# Properties predicted by machine learning for real and hypothetical materials (not simulated directly)

According to ML-DFT (r2SCAN), CaSbAsO$_6$ in P-31c has a predicted E$_g$ (direct) of 4.09 eV.
At the ML-DFT (r2SCAN) level, ScLaC$_3$ in I2$_1$3 shows an imaginary part of the interband dielectric function at 0.5 eV of 68.
According to ML-DFT (r2SCAN), Ca3GeSe3S in P21 has an effective g$_{33}$ along the optimum direction of 50 mV m/N.
At the ML-r2SCAN+rVV10 shifted to the HSE06 gap level, Si4H6F4Li2N2O11S4 in P-1 shows a 589 nm birefringence of 0.110.
According to ML-DFT (r2SCAN), Ga$_2$In$_4$O in I4/mmm (remark: probably metallic, and in good metals electrons carry most of the heat) has a glass limit of κ$_{lat}$ of 0.429 W/m·K.
According to ML-DFT (r2SCAN), Li8Fe7Ge16BiO48 in C2/c has a heat capacity per unit mass at constant volume and 298 K of 0.561 J/g·K.
At the ML-DFT (r2SCAN) level, Sr2Pd3In6 in P-62m shows a lowest plasma frequency ω$_p$ of 3.68 eV.
At the ML-r2SCAN+rVV10 level, EuSc2Al3Se7 in I-42m shows a lattice vibrational free energy at 50 K of 32.2 meV atom⁻¹.